Neural-network predictions

Calculations on CsInP2S7 (C2, no. 5) with ML-r2SCAN+rVV10 yield a hole mass of 2.3 mₑ.

Calculations on YMgInTe3 (Cmcm) with ML-r2SCAN+rVV10 yield a hole mass of 0.5 mₑ.